At the ML-r2SCAN+rVV10 with HSE06 band edges level, a SrRuO3(101) (Pnma)/TeO2(100) (P41212) Schottky contact (remark: this method failed a lab check) shows a Schottky barrier Φn of 1.7 eV.
At the ML-r2SCAN+rVV10 with HSE06 band edges level, P63/mmc Ti3SiC2(0001) on P42/nmc HfO2(101), fit 2 (remark: this method failed a lab check) shows a Schottky barrier Φn of 1.4 eV.